Task: estimate the ML-r2SCAN result for an amorphous SiO2/HfO2 gate stack with SmO_x dipole layer (remark: a learned potential made the glass; this method failed a lab check; the HfO2 is largely crystalline).
Answer: threshold voltage shift -0.492 V

Q: What does ML-r2SCAN give for an amorphous SiO2–HfO2 dielectric stack incorporating a layer of Ra–Mg–O with cation fractions of 75% Ra and 25% Mg (remark: a learned potential made the glass; this method failed a lab check; the HfO2 is largely crystalline)?
A: The threshold voltage shift is -0.997 V.

Task: estimate the ML-r2SCAN result for an amorphous SiO2–HfO2 dielectric stack incorporating a layer of Gd–Dy–O with cation fractions of 75% Gd and 25% Dy (remark: a learned potential made the glass; this method failed a lab check; the HfO2 is largely crystalline).
Answer: threshold voltage shift -0.433 V

Q: What does ML-r2SCAN give for an amorphous SiO2–HfO2 dielectric stack incorporating a layer of Ca–C–O with cation fractions of 75% Ca and 25% C (remark: a learned potential made the glass; this method failed a lab check; the HfO2 is largely crystalline)?
A: The threshold voltage shift is -0.805 V.